Neural-network predictions (not calculations):

crystal  symmetry  method  low-frequency dielectric constant
K2BiPdCl9  Fdd2  ML-r2SCAN and r2SCAN+rVV10  7.9
RbNa2PO4  P-421c  ML-r2SCAN  6.34
IrNb3(PO4)6  R3  ML-r2SCAN  11.0
KAgCO3  Pcca  ML-r2SCAN  6.34
rhombohedral MnS6O13  R-3, rhombohedral  ML-r2SCAN+U and HSE06  5.82
monoclinic FeNiCaNaSi4O12  C2, monoclinic  ML-r2SCAN+U, with HSE06's ε∞  8.3
monoclinic Zn3Cs2F8  C2/m, monoclinic  ML-r2SCAN and HSE06  6.9
Sr5Sb2OS  P4/mmm  ML-r2SCAN  21.4
triclinic PaCrO4  P-1, triclinic  ML-HSEsol  19.5
monoclinic InAuSeS  Cc, monoclinic  ML-r2SCAN and r2SCAN+rVV10  9.6
monoclinic Sr2SiTe2Se2  P21/m, monoclinic  ML-r2SCAN and r2SCAN+rVV10  13.4
Zn2As2O7  C2/c  ML-r2SCAN  9.3
GeNbMoO6  P42nm  ML-r2SCAN+U and HSE06  22.2
tetragonal Nd2BaO4  I-42d, tetragonal  ML-r2SCAN  27.6
orthorhombic MgGeSe2  Pna21, orthorhombic  ML-r2SCAN  12.4
tetragonal Si2TeSe2S  P4mm, tetragonal  ML-r2SCAN  6.40
tetragonal SnAlAgSe4  I-4, tetragonal  ML-r2SCAN  9.6
orthorhombic TaZrLuO6  Pna21, orthorhombic  ML-HSE06  23.2
monoclinic CoSn3P4O16  Pm, monoclinic  ML-r2SCAN+U and HSE06  8.9
Ca2Cu2O3  C2/m  ML-r2SCANh  8.5
monoclinic SnNpRb2Se4  P2/m, monoclinic  ML-r2SCAN and r2SCAN+rVV10  21.5
orthorhombic WSrBaO5  Pnma, orthorhombic  ML-r2SCAN  27.2
rhombohedral Cs2ZrN6H12  R-3c, rhombohedral  ML-r2SCAN  12.8
LaPrCu2O2S2  P4mm  ML-r2SCAN  20.0